Surrogate-model predictions

According to estimated HSE06, the W-on-Hf substitution with W occupying one Hf site as its nearest neighbour in monoclinic HfO2 (P21/c) (remark: shallow levels aren't counted) has a ε(+1/0) measured down from the conduction band edge of 2.12 eV.
According to surrogate HSE06, substitutional Ag on the Al sublattice next to P substituting for O in θ-Al2O3 (remark: shallow levels aren't counted) has a -1/-2 thermodynamic level below the CBM of 2.78 eV.